Surrogate-model predictions

## α-Al2O3, Cr interstitial beside a C_Al substitution
ML-predicted HSE06 results
defect-pair binding energy for C_Al(-3) + Cr_i(0) → C_Al–Cr_i(-3): 3.71 eV

## Si2N2O in Cmc21, N at a site normally held by Si paired with the Ga_Si substitutional defect at nearest-neighbour distance
estimated HSE06 results
pair binding energy (Ga_Si(-1) + N_Si(-1) → Ga_Si–N_Si(-2)): -0.27 eV

## YF3, interstitial S atoms, q = +2, orthorhombic
ML-HSE06 results
energy barrier for diffusion (excluding formation): 1.37 eV

## rhombohedral LiTaO3, +2 state of Nb_int
ML-predicted r2SCAN results
migration barrier: 2.33 eV

## monoclinic ZrO₂, substitutional molybdenum on the zirconium site next to a vanadium interstitial defect
ML-estimated hybrid DFT (HSE06) results
remark: shallow levels aren't counted
transition level above valence band (-2/-3): 5.2 eV

## α-Ge, nearest-neighbour configuration of an extra Fe atom between lattice sites and the As-on-Ge substitution
estimated HSE06 results
stabilization energy of the pair in As_Ge(+1) + Fe_i(+1) → As_Ge–Fe_i(+2): -0.28 eV

## rock-salt MgO, B_Mg-Hf_Mg pair
ML-estimated HSE06 results
complex binding energy, B_Mg(-2) + Hf_Mg(0) → B_Mg–Hf_Mg(-2): 2.2 eV

## HfZrO4 in Pc, complex of Mg at a Zr site and Si in place of one Hf atom, an ordered alloy
ML-predicted HSE06 results
remark: shallow levels aren't counted
transition level for -3/-4 relative to the VBM: 5.3 eV

## zinc-blende ZnS, nearest-neighbour pair of I occupying one S site and the S vacancy
ML-HSE06 results
fixed-charge binding energy (q = +3): -0.56 eV

## 4H-SiC in P63mc, Ge on Si's site next to interstitial Cu
ML-predicted HSE06 results
remark: shallow levels aren't counted
position of the +1/-1 level above the VBM: 2.7 eV

## fluorite CaF2, Zn_Ca-V_F complex
ML-HSE06 results
remark: shallow levels aren't counted
transition level above valence band (+2/+1): 0.78 eV

## zinc-blende ZnSe, Zn monovacancy in the first coordination shell of Mg at a site normally held by Zn
ML-HSE06 results
remark: shallow levels aren't counted
thermodynamic charge transition level (+1/0) from the valence band: 0.03 eV

## diamond cubic Si, Se occupying one Si site adjacent to an interstitial Na atom
surrogate HSE06 results
complex binding energy with E_F at mid-gap: 0.15 eV

## wurtzite AlN, nearest-neighbor pair of manganese in place of one aluminum atom and a Cl_N substitution
estimated HSE06 results
binding energy (positive if they attract) (between neutral defects): 3.99 eV

## polar orthorhombic HfO2, complex of Ni replacing a Hf atom and a Ni interstitial
estimated HSE06 results
binding energy of the complex formed via Ni_Hf(-3) + Ni_i(-1) → Ni_Hf–Ni_i(-4): 0.74 eV

## bixbyite In2O3, substitutional La on the In sublattice next to an In vacancy
ML-predicted HSE06 results
remark: shallow levels aren't counted
(+2/+1) level measured from the valence band maximum: 0.49 eV

## bulk hexagonal BN, Be on B's site next to Cu on B's site
ML-predicted HSE06 results
binding energy associated with Be_B(0) + Cu_B(+1) → Be_B–Cu_B(+1): 1.18 eV

## ZnTe in F-43m, 1NN complex of Cl occupying one Te site with the Zr-on-Zn substitution
estimated HSE06 results
binding energy at E_F = the valence band's top: -0.47 eV

## beta-Si3N4 in P63/m, Li on the Si site next to Se at a N site
ML-estimated HSE06 results
charge-conserving binding energy for Li_Si(0) + Se_N(+1) → Li_Si–Se_N(+1): 2.17 eV

## wurtzite gallium(III) nitride, complex formed by the vanadium interstitial and Sn on the Ga site
surrogate HSE results
binding energy (positive if they attract) (Sn_Ga(+1) + vanadium_i(+1) → Sn_Ga–vanadium_i(+2)): -0.37 eV

## Pt in Fm-3m, vacancy-mediated N_Pt (V_Pt partner), fcc
ML-estimated r2SCAN results
migration enthalpy: 0.88 eV

## α-quartz SiO2, As on O's site next to interstitial Cu
ML-HSE06 results
charge-neutral pair binding energy: 4.62 eV

## InGaZnO4 in P2/m, nearest-neighbor pair of interstitial sodium and strontium at a gallium site, an ordered alloy
estimated HSE06 results
complex binding energy, Sr_Ga(0) + Na_i(+1) → Sr_Ga–Na_i(+1): 0.26 eV

## zinc-blende GaSb, nearest-neighbor pair of a V_Ga vacancy and Mg in place of one Ga atom
ML-estimated HSE06 results
fixed-charge binding energy for Mg_Ga(-1) + v_Ga(-1) + 2 h⁺ → Mg_Ga–v_Ga(0): 0.37 eV